Estimated by a model fitted to DFT

Within estimated HSE06, an In atom occupying a Hf site paired with substitutional Li on the Hf sublattice in monoclinic HfO2 in P21/c (remark: shallow levels aren't counted) is found to have a transition level above valence band (-2/-4) of 2.13 eV.